These calculated values have been blurred a little, so none is exact

{"formula": "silicon", "case": "Al_Si-Cr_i complex", "xc": "approximate HSE06", "ε(+1/0) above the valence band maximum [eV]": 0.36}
{"formula": "quartz-type GeO2", "case": "hafnium substituting for germanium next to a vacancy on the oxygen site", "xc": "approximate HSE06", "thermodynamic charge transition level (+2/0) from the valence band [eV]": 3.19}
{"formula": "β-Ga2O3", "sg": "C2/m", "case": "1NN complex of the N_O substitutional defect with Al at a site normally held by Ga", "xc": "approximate HSE06", "E(+1/0) − E_VBM [eV]": 1.1}
{"formula": "β-Si3N4", "case": "Hf on the Si sublattice with substitutional C on the N site as its nearest neighbour", "xc": "approximate HSE06", "remark": "some electrons of C_N–Hf_Si(-2) may be the host's own", "(-1/-2) level measured from the valence band maximum [eV]": 5.58}
{"formula": "monoclinic HfO2", "case": "C on the O site next to an extra, interstitial F atom", "xc": "approximate HSE06", "remark": "the host may rearrange around C_O–F_i(-1); C_O–F_i can rearrange into a lower defect", "thermodynamic 0/-1 level above the valence band [eV]": 3.36}
{"formula": "wurtzite AlN", "case": "B-on-Al substitution and a single N vacancy on neighbouring sites", "xc": "approximate HSE06", "remark": "B_Al–v_N can rearrange into a lower defect", "thermodynamic +1/0 level above the valence band [eV]": 4.64}
{"formula": "corundum (Al2O3)", "case": "nearest-neighbor pair of an O vacancy and a vacancy on the Al site", "xc": "approximate HSE06", "remark": "v_Al–v_O(+3) can rearrange into a lower defect; the host may rearrange around v_Al–v_O(+3); the host may rearrange around v_Al–v_O(+2)", "transition level above valence band (+3/+2) [eV]": 0.48}
{"formula": "bixbyite In2O3", "sg": "Ia-3", "case": "C on O's site next to C on O's site", "xc": "approximate HSE06", "remark": "C_O–C_O(+8) is lower with its parts further apart; C_O–C_O(+8) may not be converged; C_O–C_O(+6) may not be converged; a level of C_O–C_O may be missing", "+8/+6 thermodynamic level (from VBM) [eV]": 0.48}
{"formula": "monoclinic ZrO2", "sg": "P21/c", "case": "Hf replacing a Zr atom next to interstitial F", "xc": "approximate HSE06", "remark": "Hf_Zr–F_i can rearrange into a lower defect", "(0/-1) level measured from the valence band maximum [eV]": 1.4}
{"formula": "zinc-blende GaAs", "sg": "F-43m", "case": "copper in place of one gallium atom paired with a gallium atom occupying an arsenic site", "xc": "approximate HSE06", "remark": "Cu_Ga–Ga_As can rearrange into a lower defect", "0/-1 ionization level above the VBM [eV]": 0.46}
{"formula": "alpha-quartz SiO2", "case": "C on Si's site next to interstitial Cu", "xc": "approximate HSE06", "remark": "C_Si–Cu_i can rearrange into a lower defect", "ε(+2/+1) − E_V [eV]": 2.06}
{"formula": "wurtzite GaN", "case": "As on N's site next to Ca on Ga's site", "xc": "approximate HSE06", "remark": "As_N–Ca_Ga(+4) can rearrange into a lower defect; As_N–Ca_Ga(+4) may not be converged; As_N–Ca_Ga can rearrange into a lower defect; the host may rearrange around As_N–Ca_Ga(+4)", "location of ε(+4/+3) above the valence band edge [eV]": -0.08}
{"formula": "rock-salt MgO", "case": "B on Mg's site next to Sc on Mg's site", "xc": "approximate HSE06", "+2/+1 charge-state transition energy above the VBM [eV]": 5.35}
{"formula": "HfSiO4", "sg": "I41/amd", "case": "nearest-neighbour pair of the N_O substitutional defect and substitutional Ti on the Hf site", "xc": "approximate HSE06", "E(-2/-3) − E_VBM [eV]": 6.99}
{"formula": "4H-SiC", "case": "nearest-neighbor pair of a Mg atom occupying a Si site and C in place of one Si atom", "xc": "approximate HSE06", "E(+1/0) − E_VBM [eV]": 0.76}
{"formula": "A-type La2O3", "case": "Ge_La-O_i pair", "xc": "approximate HSE06", "thermodynamic charge transition level (+1/-1) from the valence band [eV]": 1.89}
{"formula": "zinc-blende GaP", "sg": "F-43m", "case": "nearest-neighbor pair of a H atom at an interstitial site and a V_Ga vacancy", "xc": "approximate HSE06", "-1/-2 ionization level above the VBM [eV]": 0.47}
{"formula": "rhombohedral LaAlO3", "sg": "R-3c", "case": "nearest-neighbor pair of a Sr atom occupying a La site and Ca at a La site", "xc": "approximate HSE06", "(+1/0) level measured from the valence band maximum [eV]": 0.46}
{"formula": "bulk hexagonal BN", "case": "single B atom replacing N with Mg occupying one B site as its nearest neighbour", "xc": "approximate HSE06", "remark": "B_N–Mg_B(-3) has rearranged away from the named sites; B_N–Mg_B(-3) may not be converged", "transition level above valence band (-1/-3) [eV]": 5.17}
{"formula": "cubic Y2O3", "sg": "Ia-3", "case": "1NN complex of one H atom in an interstitial position with Zr at a site normally held by Y", "xc": "approximate HSE06", "transition level above valence band (-1/-2) [eV]": 5.23}
{"formula": "HfZrO4", "sg": "Pc", "case": "Ta occupying one Hf site immediately neighbouring substitutional Ga on the Hf site, an ordered alloy", "xc": "approximate HSE06", "transition level above valence band (+1/0) [eV]": 0.38}
{"formula": "cubic BAs", "case": "As monovacancy as a nearest neighbour of Be on the B sublattice", "xc": "approximate HSE06", "remark": "Be_B–v_As(-1) can rearrange into a lower defect; Be_B–v_As can rearrange into a lower defect", "0/-1 level, VBM-referenced [eV]": 0.96}
{"formula": "diamond-cubic Ge", "sg": "Fd-3m", "case": "Sn on Ge's site next to interstitial H", "xc": "approximate HSE06", "transition level for +1/-1 relative to the VBM [eV]": -0.04}
{"formula": "zinc-blende ZnSe", "case": "complex of substitutional Cl on the Se sublattice and Cl on the Se site", "xc": "approximate HSE06", "remark": "the host may rearrange around Cl_Se–Cl_Se(0)", "E(+2/0) − E_VBM [eV]": 1.46}
{"formula": "anatase TiO2", "case": "nearest-neighbor pair of an Y_Ti substitution and nitrogen at an oxygen site", "xc": "approximate HSE06", "ε(+1/-2) − E_V [eV]": 2.24}
{"formula": "Cu2O", "sg": "Pn-3m", "case": "Zn in place of one Cu atom", "xc": "approximate HSE06", "energy of the 0/-1 transition above the valence band top [eV]": 1.72}
{"formula": "2H-WS2", "case": "Mo on the W sublattice and the Cl_S substitutional defect side by side", "xc": "approximate HSE06", "+1/0 level relative to the VBM [eV]": 1.64}
{"formula": "C", "sg": "Fd-3m", "case": "Ge on C's site next to interstitial H", "xc": "approximate HSE06", "remark": "Ge_C–H_i(0) is lower with its parts further apart", "ε(0/-1) referenced to the valence band edge [eV]": 4.09}
{"formula": "zincite (ZnO)", "case": "Cu_Zn-F_O complex", "xc": "approximate HSE06", "+1/0 charge-state transition energy above the VBM [eV]": 1.84}